Cd6N3H2Br (P4/m, tetragonal) | ML-r2SCAN | m_e* (∥ ab) 0.20 m_e
AgEuO2 (P6_3/mmc, hexagonal) | ML-r2SCAN+U | m_e* (∥ ab) 10 m_e
Rb2MoF6 (I4/mmm, tetragonal) | ML-r2SCAN+rVV10 | m_e* (∥ ab) 15 m_e
La3AgSiS7 (P6_3, hexagonal) | ML-r2SCAN | m_e* (∥ ab) 1.5 m_e
BaMg2O8 (I422, tetragonal) | ML-r2SCAN | m_e* (∥ ab) 6 m_e
Cs3RaCo2H11 (P63) | ML-r2SCAN | m_e* (∥ ab) 2.5 m_e
HgCa2TeO6 (R-3) | ML-r2SCAN | m_e* (∥ ab) 0.4 m_e
BaFeO2 (P4_2/mmc, tetragonal) | ML-r2SCAN+U+rVV10 | m_e* (∥ ab) 0.5 m_e